Output of a DFT surrogate for materials that may not exist:

Al(Rh) alloy at 400 K; ML-r2SCAN; ΔG_seg at grain boundaries -0.5 eV
Al(Li) alloy at 550 K; ML-r2SCAN; ΔG_seg at grain boundaries -0.2 eV
W(N) alloy at 500 K; ML-r2SCAN; ΔG_seg at grain boundaries -2.9 eV
Mo(Pd) alloy at 850 K; ML-r2SCAN; ΔG_seg at grain boundaries -1.1 eV
Ag(Sn) alloy at 650 K; ML-r2SCAN; ΔG_seg at grain boundaries -0.1 eV
Ag(Hg) alloy at 850 K; ML-r2SCAN; ΔG_seg at grain boundaries -0.1 eV
I dissolved in Ir at 650 K; ML-r2SCAN; ΔG_seg at grain boundaries -1.8 eV
Au(I) alloy at 500 K; ML-r2SCAN; ΔG_seg at grain boundaries -0.7 eV
Ta(Ba) alloy at 450 K; ML-r2SCAN; ΔG_seg at grain boundaries -1.7 eV
Mo(Cd) alloy at 600 K; ML-r2SCAN; ΔG_seg at grain boundaries -1.0 eV
Cu(P) alloy at 550 K; ML-r2SCAN; ΔG_seg at grain boundaries -0.9 eV
Mn in Ag at 600 K; ML-r2SCAN; ΔG_seg at grain boundaries 0.0 eV
Ag(Pb) alloy at 850 K; ML-r2SCAN; ΔG_seg at grain boundaries -0.3 eV
Mo(Ti) alloy at 600 K; ML-r2SCAN; ΔG_seg at grain boundaries -0.1 eV
Ni(H) alloy at 550 K; ML-r2SCAN; ΔG_seg at grain boundaries -0.3 eV
Ta(S) alloy at 550 K; ML-r2SCAN; ΔG_seg at grain boundaries -2.3 eV
Ti in Cu at 450 K; ML-r2SCAN; ΔG_seg at grain boundaries -0.5 eV
Zr solute in hcp Co at 450 K; ML-r2SCAN; ΔG_seg at grain boundaries -0.9 eV
Ru(As) alloy at 650 K; ML-r2SCAN; ΔG_seg at grain boundaries -0.9 eV
Cd in W at 900 K; ML-r2SCAN; ΔG_seg at grain boundaries -1.4 eV
Zr in Ru at 600 K; ML-r2SCAN; ΔG_seg at grain boundaries -0.6 eV
Ni(Ir) alloy at 550 K; ML-r2SCAN; ΔG_seg at grain boundaries -0.2 eV
Ag(Y) alloy at 450 K; ML-r2SCAN; ΔG_seg at grain boundaries -0.4 eV
Cu(Ca) alloy at 700 K; ML-r2SCAN; ΔG_seg at grain boundaries -1.3 eV